All results below come from a machine-learned surrogate that estimates what the named method would give; none is a calculation or measurement. Some random noise has been added.

Q: What is the estimated hybrid DFT (HSE06) neutral-interstitial binding energy for the complex formed when the H_i defect joins a dopant-vacancy complex of composition N4V in silicon? A: 1.6 eV.
The table lists the estimated r2SCAN+rVV10 separation energy per unit area (after relaxation, impurity kept on the side that minimizes the energy) for Sn(100) on TiSi$_{2}$(001) (C54 type) with 1.0e15 atoms/cm² of nitrogen trapped beneath the film (remark: this method has passed no lab check, and failed one on pairs that react) as 0.7 J m⁻².
The short answer is that the estimated hybrid DFT (HSE06) pair binding energy (positive means attraction) for neutral pair from neutral constituents for Sb on Ge's site next to Sr on Ge's site in diamond-cubic Ge (Fd-3m) is 1.3 eV.
As for the Cr(110)/Ta-terminated TaN(0001) (tungsten carbide type) interface with zirconium at 7.4 atoms per nm² (remark: this method has passed no lab check, and failed one on pairs that react), the interfacial work of separation (both surfaces relaxed, impurity retained by the one that binds it more strongly) with estimated r2SCAN+rVV10 comes out at 2.8 J m⁻².
Estimated interfacial dopant segregation energy for bismuth substituting for Si at the junction of NiGe and SiGe(001) (remark: an idealized interface) (estimated DFT (r2SCAN)): -1.1 eV.
In the case of an interface between Pt$_{3}$Pb and Si(001) containing an extra titanium atom between lattice sites (remark: an idealized interface), the segregation energy (minimum dopant energy over interface sites minus its energy within the semiconductor) from estimated DFT (r2SCAN) is -1.84 eV.
The work of separation (relaxed separated slabs minus the joined interface, per unit area, with the impurity on its preferred side) for the interface between Pt(001) and zircon-type ZrSiO$_{4}$(100) containing 8.2 oxygen atoms per square nanometre (remark: this method failed a lab check: a work of adhesion's change between two substrates), according to estimated r2SCAN+rVV10, is about 1.5 J m⁻².
Using estimated r2SCAN+rVV10, we find that the work of separation (relaxed separated slabs minus the joined interface, per unit area, with the impurity on its preferred side) for a layer of Cr(110) on a substrate of Ta-terminated TaN(0001) (tungsten carbide type) with 8.7 atoms of hydrogen per square nanometre sandwiched between them (remark: this method has passed no lab check, and failed one on pairs that react) is 3.54 J m⁻².
Note on Br on Ge's site next to Ru on Ge's site in zinc-blende SiGe (F-43m, an ordered alloy): complex binding energy (neutral pair from neutral constituents, > 0 is attractive) with estimated hybrid DFT (HSE06) is about 1.5 eV.
Within the estimated hybrid DFT (HSE06) approximation, the binding energy of the complex for neutral defects (energy released on pairing) for the complex formed by Ti-site Pd and O-site C in anatase (TiO₂) takes the value about 1.2 eV.
Estimated DFT (r2SCAN) | a single sodium interstitial at the plane of contact between Mo$_{3}$Si (A15) and Si(110) (remark: an idealized interface) | interfacial segregation energy | -1.24 eV
For Au(111) on rock salt-type NbN(001) with 1.9 atoms/nm² of boron between them (remark: not checked against measurements), the interfacial work of separation (both surfaces relaxed, impurity retained by the one that binds it more strongly) expected from estimated DFT (r2SCAN) is 1.2 J m⁻².
Modelling a-Sn$_{0.6}$Zn$_{0.4}$O$_{1.6}$ on Si(001) with an extra niobium atom between lattice sites at the interface (remark: an idealized interface; a learned potential made the glass) with estimated DFT (r2SCAN), one finds that the bulk-to-interface transfer energy (dopant energy at the best interface site minus that in the semiconductor) is -1.33 eV.
Our estimated hybrid DFT (HSE06) estimate of the binding energy of the complex for neutral defects (energy cost of separating the pair) for the Zr_i-Sb_Ge associate in zinc-blende SiGe (#216, an ordered alloy) is 0.50 eV.
Note that the estimated DFT (r2SCAN) dopant segregation energy for substitutional tin sitting between the Pd$_{2}$Ge (Fe2P type) film and the SiGe(001) surface (remark: an idealized interface) is about -0.40 eV.
Note on the interface between Cu(111) and Hf-terminated aluminium diboride-type HfB$_{2}$(0001) containing a sheet density of 1.0e15 titanium atoms per cm² (remark: this method has passed no lab check, and failed one on pairs that react): relaxed work of adhesion with estimated r2SCAN+rVV10 is 3.8 J m⁻².
For a system consisting of substitutional bismuth at an interface site in the Hf$_{2}$Cu/Si(110) stack (remark: an idealized interface), the estimated DFT (r2SCAN) dopant segregation energy (best interface site relative to the semiconductor interior, negative if the interface is preferred) is about -1.02 eV.
If estimated DFT (r2SCAN) is used for a substitutional carbon atom at the boundary between Ge(111) and a film of PtGa$_{2}$ (fluorite type) (remark: an idealized interface), the resulting best-site segregation energy is 0.29 eV.
